{"formula": "orthorhombic P₄Au₇Br₂₁", "sg": "Imma", "xc": "ML-r2SCAN", "predicted bandgap energy [eV]": 1.12}
{"formula": "orthorhombic SrHf₂WO₈", "sg": "Cmmm", "xc": "ML-r2SCAN", "m_e* [m_e]": 1.56}
{"formula": "tetragonal Ag₈Bi₇NbF₃₂", "sg": "I4/mmm", "xc": "ML-HSE06", "ion-clamped dielectric constant": 2.99}
{"formula": "chromium in nickel at 550 K", "xc": "ML-r2SCAN", "free energy of grain boundary segregation [eV]": -0.18}
{"formula": "tetragonal Ba₃Sn₂", "sg": "P4₃2₁2", "case": "Ga substitutional on Sn", "xc": "ML-HSE06", "remark": "further charges may be stable", "(+1/0) thermodynamic transition level above the valence band edge [eV]": 0.21}
{"formula": "tetragonal LaCu₂Sb₂", "sg": "P4/nmm", "case": "(112)-oriented surface", "xc": "ML-r2SCAN", "surface energy σ [J/m2]": 0.63}
{"formula": "rhombohedral Tb₂FeCo₃", "sg": "R3̄m", "case": "(011̄2)-oriented surface", "xc": "ML-r2SCAN", "work function Φ [eV]": 3.28}
{"formula": "Sr2Ru2CP2", "sg": "C2/m", "xc": "ML-r2SCAN", "average linear thermal expansion coefficient at 300 K [×10⁻⁶ K⁻¹]": 9.9}
{"formula": "monolayer Bi2Te3 on ZrSiS", "xc": "ML-r²SCAN+rVV10", "unrelaxed separation energy per unit area [J/m2]": 0.31}
{"formula": "glassy ZrO₂-SiO₂-BaO-Sc₂O₃ (24.9 mol% SiO₂, 24.9 mol% BaO and 3.6 mol% Sc₂O₃, balance ZrO₂)", "xc": "ML-r²SCAN with HSE06's shift", "remark": "a learned potential made the glass; this method failed a lab check", "predicted Tauc gap [eV]": 5.45}
{"formula": "hexagonal LaNiPt₄", "sg": "P6/mmm", "xc": "ML-r2SCAN", "unscreened plasma frequency [eV]": 3.92}
{"formula": "tetragonal Ba₂Sc₈Mg₃Rh₅", "sg": "I4/mmm", "xc": "ML-r2SCAN", "ΔH_f [eV atom⁻¹]": -0.56}
{"formula": "Ag₂BaSnSe₄(100) [I222] with a LiGa(111) [Fd3̄m] overlayer", "xc": "ML-r²SCAN+rVV10 with HSE06 band edges", "remark": "this method failed a lab check", "E_c − E_F at the interface [eV]": 0.56}
{"formula": "MgScZn6Ga", "sg": "I-4m2", "xc": "ML-r2SCAN", "unscreened plasma frequency [eV]": 5.17}
{"formula": "rhombohedral YTa₇Cd₁₂O₃₁", "sg": "R3̄m", "xc": "ML-r2SCAN", "high-frequency dielectric constant ε_∞ (r2SCAN)": 4.73}
{"formula": "KScH2As2O8", "sg": "C2/c", "xc": "ML-HSE06", "predicted bandgap energy [eV]": 6.14}
{"formula": "BaO-ended BaSnO₃(001)–TiN(001) interface", "xc": "ML-r²SCAN+rVV10 with HSE06 band edges", "E_c − E_F at the interface [eV]": -0.74}
{"formula": "Sr(111) on MoN-ended MoN(11−20) (δ-MoN structure)", "xc": "ML-r²SCAN+rVV10", "remark": "this method failed a lab check", "separation work [J/m2]": 2.18}
{"formula": "hexagonal LaRu₃Zn₂", "sg": "P6/mmm", "xc": "ML-r2SCAN", "ΔH_f [eV atom⁻¹]": -0.14}
{"formula": "orthorhombic Ti₁₀Ga₆N", "sg": "Imm2", "xc": "ML-PBEsol", "shear modulus [GPa]": 79}
{"formula": "P42/mnm Ti2N(210) on P-3m1 Er2O2Se(01-11)", "xc": "ML-r²SCAN+rVV10 with HSE06 band edges", "remark": "this method failed a lab check; 4f levels left out", "E_c − E_F at the interface [eV]": 0.64}
{"formula": "monoclinic Ca₂Fe₃VO₈", "sg": "C2/m", "xc": "ML-r²SCAN+U", "ΔH_f [eV atom⁻¹]": -2.35}
{"formula": "In₀.₁₈₇₅Al₀.₆₈₇₅Ga₀.₁₂₅As/In₀.₄₃₇₅Al₀.₁₂₅Ga₀.₄₃₇₅P interface, coherently strained to (110)-oriented Si₀.₂₅Ge₀.₇₅", "xc": "ML-HSE06 + spin-orbit coupling", "remark": "this method failed a lab check", "CBM of In₀.₄₃₇₅Al₀.₁₂₅Ga₀.₄₃₇₅P relative to In₀.₁₈₇₅Al₀.₆₈₇₅Ga₀.₁₂₅As [eV]": 0.18}
{"formula": "tetragonal Sc₆ZnCoB₁₈Rh₅", "sg": "I4/m", "xc": "ML-r2SCAN", "predicted bandgap energy [eV]": 0.00}
{"formula": "Ba₃Rh/a-Al₂O₃ gate stack, interfacial oxygen 4.5 nm⁻²", "xc": "ML-r2SCAN", "remark": "a learned potential made the glass", "unrelaxed interfacial separation energy per unit area [J/m2]": 2.21}
{"formula": "glassy Se₈₅Ge₁₀Al₄Ga₁", "xc": "ML-r²SCAN+D3", "remark": "a learned potential made the glass", "ΔE_form [eV atom⁻¹]": -0.08}
{"formula": "1L-antimonene supported on Au(110)", "xc": "ML-r²SCAN+rVV10", "unrelaxed separation energy per unit area [J/m2]": 1.13}
{"formula": "cubic Au₃NbTe₄", "sg": "P4̄3m", "case": "Bi substitutional on Nb", "xc": "ML-r²SCAN+rVV10 with HSE06 band edges", "remark": "further charges may be stable", "(0/-1) thermodynamic transition level above the valence band edge [eV]": 0.92}
{"formula": "glassy Al₂O₃-MgO (31.9 mol% MgO, balance Al₂O₃)", "xc": "ML-r2SCAN", "remark": "a learned potential made the glass", "static dielectric constant": 8.6}
{"formula": "tetragonal NdPdGe", "sg": "P4₃22", "xc": "ML-r2SCAN", "shear modulus [GPa]": 39.3}
{"formula": "orthorhombic Au₃In₂₀CrSe₃₂", "sg": "Fmm2", "xc": "ML-r²SCAN+rVV10", "shear modulus [GPa]": 13.0}
{"formula": "InSb(110) [F4̄3m]/OsAs₂(010) [Pnnm] junction", "xc": "ML-r²SCAN+rVV10 with HSE06 band edges", "VBM of InSb relative to OsAs₂ [eV]": 0.71}